Surrogate-model predictions

compound	symmetry	system	method	remark	(2-/3-) triple acceptor level above the valence band [eV]
hafnium oxide HfO₂	#29	substitutional iodine impurity at the oxygen site neighboring a substitutional sulfur impurity at the oxygen site	ML-hybrid DFT (HSE06)	shallow levels aren't counted	5.91